Output of a DFT surrogate for real and hypothetical materials:

the (1 1 0) Th$_{2}$TePd$_{3}$Se$_{6}$ surface in P4$_{2}$/mbc (from the bulk band edges) was studied in ML-HSE06, where its ionization energy equals 5.64 eV.
Within ML-HSE06, the (0 0 1) BAsTeO$_{5}$ surface in P$\bar{1}$ (from the bulk band edges) is found to have an ionization energy of 6.66 eV.
Within ML-r²SCAN, the (1 1 0) Cu$_{2}$PbO$_{4}$ surface in P4/ncc (from the bulk band edges) is found to have an ionization energy of 5.50 eV.
Within ML-HSE06, the (010) face of ordered Rb0.5K3.5CoO3 in #23 (from the bulk band edges) is found to have an ionization energy of 2.49 eV.
the (01$\bar{1}$2) BaCa$_{2}$Te$_{3}$ surface in P$\bar{3}$m1 (from the bulk band edges) was studied in ML-r²SCAN, where its ionization energy equals 4.56 eV.
the (10$\bar{1}$0) SnS surface in P6$_{3}$mc (from the bulk band edges) was studied in ML-HSE06, where its ionization energy equals 4.53 eV.
Within ML-HSE06, the (11$\bar{2}$0) BScO$_{3}$ surface in P6$_{3}$/mmc (from the bulk band edges) is found to have an ionization energy of 7.34 eV.
the (1 0 0) HgCd(SCN)$_{4}$ surface in I$\bar{4}$ (from the bulk band edges) was studied in ML-HSE06, where its ionization energy equals 7.37 eV.
the (11$\bar{2}$0) Dy$_{12}$Ga$_{3}$SnSb$_{3}$S$_{29}$ surface in P6$_{3}$/m (from the bulk band edges) was studied in ML-r2SCAN+rVV10 (remark: 4f levels left out), where its ionization energy equals 5.03 eV.
the (1 1 2) NaAlS$_{2}$ surface in P$\bar{4}$m2 (from the bulk band edges) was studied in ML-r²SCAN, where its ionization energy equals 5.81 eV.
the (1 1 $\bar{1}$) Ta$_{2}$O$_{3}$(SeO$_{3}$)$_{2}$ surface in P2$_{1}$/c (from the bulk band edges) was studied in ML-r²SCAN, where its ionization energy equals 8.04 eV.
the (0 4 1) Ca$_{5}$In$_{2}$Sb$_{6}$ surface in Pbam (from the bulk band edges) was studied in ML-r2SCAN+rVV10, where its ionization energy equals 4.00 eV.
Within ML-HSE06, the (1 0 0) Tl$_{2}$NiBi$_{2}$SO$_{7}$ surface in C2 (from the bulk band edges) is found to have an ionization energy of 5.63 eV.
Within ML-HSE06, the (010) surface of SrHoBi2S6 in P21/c (from the bulk band edges) (remark: 4f levels left out) is found to have an ionization energy of 5.39 eV.
Within ML-r²SCAN, the (1 0 0) MgGa$_{2}$HgPdSe$_{6}$ surface in C2/c (from the bulk band edges) is found to have an ionization energy of 5.61 eV.
the (1 0 0) Ca$_{2}$Mn(PO$_{4}$)$_{2}$ surface in P2$_{1}$/c (from the bulk band edges) was studied in ML-r2SCAN+U, where its ionization energy equals 6.07 eV.
the (1 0 $\bar{3}$) Ba$_{4}$Ta$_{2}$O$_{9}$ surface in P2$_{1}$/c (from the bulk band edges) was studied in ML-HSE06, where its ionization energy equals 5.60 eV.
The (010) surface of TeO2 in P212121 (from the bulk band edges) was studied in ML-HSE06, where its ionization energy equals 6.99 eV.
Within ML-r²SCAN, the (10-11) surface of Na2IrCuH6 in P-3m1 (from the bulk band edges) is found to have an ionization energy of 3.84 eV.
Within ML-HSE06, the (0 1 0) Y$_{2}$Pd(SO$_{4}$)$_{2}$(TeO$_{3}$)$_{2}$ surface in P$\bar{1}$ (from the bulk band edges) is found to have an ionization energy of 7.64 eV.
The (10-1) surface of C11H8Cl2N2OZn in C2/c (from the bulk band edges) was studied in ML-HSE06, where its ionization energy equals 6.98 eV.
Within ML-r²SCAN, the (11$\bar{2}$3) Ca$_{2}$Zr$_{7}$O$_{16}$ surface in R$\bar{3}$ (from the bulk band edges) is found to have an ionization energy of 6.82 eV.
the (0 0 1) Na$_{3}$AgZr$_{2}$Se$_{6}$ surface in C2/m (from the bulk band edges) was studied in ML-HSE06, where its ionization energy equals 4.13 eV.
Within ML-r²SCAN, the (0 0 1) Y$_{2}$WO$_{6}$ surface in P2$_{1}$2$_{1}$2$_{1}$ (from the bulk band edges) is found to have an ionization energy of 7.66 eV.